Task: estimate the ML-r²SCAN with HSE06 band edges result for Mg vacancy in Mg2ZnSe2Te (Cmc21) (in the growth that favours it most) (remark: further charges may be stable).
Answer: E_f(q = 0, EF = E_VBM) 2.3 eV

Q: What does ML-r²SCAN with HSE06 band edges give for substitutional I on the O site (IO) in lutetium niobate (P2/c) (under the most favorable growth conditions for the defect) (remark: further charges may be stable)?
A: The E_f(q = 0, EF = E_VBM) is 3.9 eV.

Task: estimate the ML-r²SCAN with HSE06 band edges result for a missing As atom (VAs) in FeAsSb (P2_1/c) (under the most favorable growth conditions for the defect) (remark: further charges may be stable).
Answer: E_f(q = 0, EF = E_VBM) 1.9 eV

Q: What does ML-r²SCAN with HSE06 band edges give for H at an interstitial site (H_i) in calcium pyrovanadate (C2/m) (under the most favorable growth conditions for the defect) (remark: further charges may be stable)?
A: The E_f(q = 0, EF = E_VBM) is 1.0 eV.

Task: estimate the ML-r²SCAN with HSE06 band edges result for Cr on S's site in CsSb2S4 (P-1) (in the growth that favours it most) (remark: further charges may be stable).
Answer: E_f(q = 0, EF = E_VBM) 2.5 eV

Task: estimate the ML-r²SCAN+rVV10 with HSE06 band edges result for substitutional Mg on the In site (MgIn) in In2AsP (R3m) (under the most favorable growth conditions for the defect) (remark: further charges may be stable).
Answer: E_f(q = 0, EF = E_VBM) 0.9 eV

Q: What does ML-r²SCAN with HSE06 band edges give for H at an interstitial site (H_i) in Cu2AgPSe4 (I-42m) (under the most favorable growth conditions for the defect) (remark: further charges may be stable)?
A: The E_f(q = 0, EF = E_VBM) is 1.9 eV.

Task: estimate the ML-r²SCAN with HSE06 band edges result for substitutional Ge on the P site (GeP) in RuAsP (Pmn2_1) (under the most favorable growth conditions for the defect) (remark: further charges may be stable).
Answer: E_f(q = 0, EF = E_VBM) 1.1 eV